Cu$_{5}$Ge in Cmmm was studied in ML-r2SCAN, where its volume-specific absorption cross-section σ$_{abs}$/V of a small sphere in H₂O (700–1350 nm) equals 2.0 μm²/μm³.